Estimates from a network trained on simulations for possibly hypothetical materials

ML-HSE06 run on Ba(AsF6)F (space group Imma) finished: estimated band gap = 6.58 eV
ML-HSE06 run on BaSn2S3 (space group C2/c) finished: estimated band gap = 1.57 eV
ML-GW (G₀W₀@HSE06) run on Sr2As2Te5 (space group P-3m1) finished: estimated band gap = 0.84 eV
ML-HSEsol run on ScGaAs2 (space group Pna2_1) finished: estimated band gap = 1.70 eV
ML-HSE06 run on KMg3Sb2Te2As5 (space group P-1) finished: estimated band gap = 1.34 eV
ML-HSE06 run on Cu2Zr2O5 (space group Immm) finished: estimated band gap = 2.40 eV
ML-HSE06 run on MgZrIrPd (space group F-43m) finished: estimated band gap = 0.00 eV
ML-HSE06 run on Zn3Cu3Rh2F16 (space group C2) finished: estimated band gap = 0.23 eV
ML-HSE06 run on Sn4Ge4SeTe7 (space group Pm) finished: estimated band gap = 0.43 eV
ML-HSE06 with spin-orbit coupling run on K3TlS3 (space group P4_12_12) finished: estimated band gap = 2.54 eV
ML-HSE06 run on MgAl6Cu2TeAs12 (space group I-4) finished: estimated band gap = 1.40 eV
ML-HSE06 run on Co2MnCrS6 (space group Fm-3m) finished: estimated band gap = 0.00 eV
ML-G0W0 with spin-orbit coupling run on Ba2SrZnCo2S6O18 (space group P2_1/c) finished: estimated band gap = 4.98 eV
ML-HSE06 run on Li3La3SiS4Se4 (space group Pc) finished: estimated band gap = 2.76 eV
ML-HSE06 run on CsBr2Cl2 (space group Cmmm) finished: estimated band gap = 2.18 eV
an ML model of an optimally tuned hybrid run on Sc2Cr2GeO11 (space group R-3) finished: estimated band gap = 4.50 eV
ML-DD-r²SCANH with spin-orbit coupling run on TlAgI2 (space group I4/mcm) finished: estimated band gap = 2.47 eV
ML-HSE06 run on Sm7Mn9O28 (space group Pm) (remark: 4f levels left out) finished: estimated band gap = 1.86 eV
ML-HSEsol run on Rb2LiTaP4 (space group P3) finished: estimated band gap = 1.68 eV
ML-HSE06 run on C12H8O3Tc (space group P-1) finished: estimated band gap = 3.17 eV
ML-HSE06 run on Na4SeO5 (space group Im-3) finished: estimated band gap = 3.40 eV
ML-HSE06 run on Sr3CoAlO6 (space group P2/m) finished: estimated band gap = 3.44 eV
ML-evGW0 run on AgLi5O3 (space group P4/nmm) finished: estimated band gap = 4.22 eV
ML-DD-r²SCANH with spin-orbit coupling run on LiBe2AlS4 (space group Pc) finished: estimated band gap = 5.67 eV
ML-HSE06+D3 run on VNHF (space group Pca2_1) finished: estimated band gap = 2.03 eV
ML-HSE06 run on ZnSb(PO4)2 (space group I-4m2) finished: estimated band gap = 0.15 eV
ML-HSE06 run on NaAlAs2S6 (space group P-31c) finished: estimated band gap = 3.18 eV
ML-HSE06 run on Ba3Y2Sc4Si6 (space group P21/c) finished: estimated band gap = 0.18 eV
ML-HSE06 run on In3Ni6Pt6Br4Cl6 (space group Pmmm) finished: estimated band gap = 0.06 eV
an ML model of an optimally tuned hybrid with spin-orbit coupling run on YAsO4 (space group I4_1/amd) finished: estimated band gap = 7.54 eV
ML-HSE06 run on Sc3SeI4Cl3 (space group P3m1) finished: estimated band gap = 2.74 eV
ML-HSE06 run on K3Nd(PO4)2 (space group P21/m) (remark: 4f levels left out) finished: estimated band gap = 6.90 eV